ML estimates for possibly hypothetical materials

According to ML-r2SCAN meta-GGA, NaAl6Zn2CuS12 [P-1] has a bulk modulus of 51 GPa.
According to ML-r²SCAN+rVV10 with HSE06 band edges, monolayer arsenene on TiC(100) (remark: this method failed a lab check) has an electron barrier of 0.7 eV.
At the ML-HSE06 hybrid DFT level, TlNiBr2F [P21/m] shows an estimated band gap of 3.3 eV.
At the ML-r2SCAN meta-GGA level, an amorphous SiO2–HfO2 dielectric stack whose protactinium oxide interlayer contains 3.6×10¹⁴ cations per square centimetre (remark: a learned potential made the glass; this method failed a lab check; the HfO2 is largely crystalline) shows a threshold shift of -0.21 V.
At the ML-r2SCAN meta-GGA level, Sc2Pd5Zn [Pbam] shows an energy of formation of -0.9 eV/atom.
At the ML-r2SCAN meta-GGA level, a-SiO2/(Gd,Ti)Ox/a-HfO2 (Gd:Ti = 75:25 in the interlayer) (remark: a learned potential made the glass; this method failed a lab check; the HfO2 is largely crystalline) shows a threshold shift of -0.32 V.
According to ML-r2SCAN meta-GGA, Hf2ZrNb2Al6O [P-31m] has an energy of formation of -0.8 eV/atom.
According to ML-r2SCAN meta-GGA, aluminum nickel germanide (Al12Ni3Ge) [Cm] has a mean linear thermal expansion at 300 K of 13 ppm/K.
At the ML-r²SCAN+rVV10 with HSE06 band edges level, Sb(0001) on CaTiO3(100) (orthorhombic perovskite structure) shows an electron barrier of 0.7 eV.
At the ML-r²SCAN+U level, mercury manganese oxide (HgMn6O13) [P-1] shows a hole mass of 7 m_e.
According to ML-r²SCAN+rVV10, LiAgGa2Se4 [I-4] has a hole mass of 0.9 m_e.
According to ML-r²SCAN+U, hafnium zirconium molybdenum oxide (HfZr7Mo8O32) [I-42m] (remark: without LO-TO splitting) has a top optical phonon of 767 cm-1.